Sc2Ga3Sn2 (C2/m)
functional: ML-r2SCAN
solar energy absorption of an opaque layer: 36 %

CoRh2O4 (Fd-3m)
functional: ML-GW (G0W0 from r2SCAN)
bandgap calculated with spin–orbit coupling (SOC): 1.8 eV

Ta2NiRh5 (Pbam)
functional: ML-r2SCAN
N(EF) with SOC: 0.57 per eV per atom

ZrW7 (Im-3m)
functional: ML-r2SCAN
cohesive energy Ec: 7.7 eV/atom

Ba2La2NiTe2O12 (R-3), temp. 300 K
functional: ML-r2SCAN+U
tunnelling contribution as a percentage of thermal conductivity: 10

Al2CrF9 (P-3m1)
functional: ML-r2SCAN+U shifted to the HSE06 gap
predicted absorption onset relative to the band gap: 0.62 eV

K2CdGeO4 (C2/m)
functional: ML-r2SCAN+rVV10
largest frequency gap in the phonon band structure: 168 1/cm

Ti3S2O(AsO4)6 (P-31c)
functional: ML-r2SCAN
specific heat cv at 298 K: 0.58 kJ/(kg K)